1. Hf2TiMo4Si4 [Immm]: ML-r2SCAN shear modulus 110 GPa
2. Al₇Cu₁₂MgPt₁₂ [No. 47]: ML-r2SCAN estimated band gap 0.00 eV